Compound  Symmetry  Theory  Estimated band gap Eg [eV]
Hf2Hg9Te4O21  P-1  an ML model of an optimally tuned hybrid with spin-orbit coupling  3.03
Ga5As3Te3  Cc  ML-DFT-HSE06  1.00